Estimated by a model fitted to DFT

When O occupying one C site directly beside the Ge_C substitutional defect in 4H-SiC (P63mc) is calculated with ML-HSE06 (remark: shallow levels aren't counted), the transition level above valence band (+2/0) is 1.91 eV. We ran surrogate HSE06 on Li on Hf's site next to a vacancy of Hf in HfZrO4 (Pc) (an ordered alloy) and found that its equilibrium binding energy at the host's own trapped hole's level is 1.17 eV.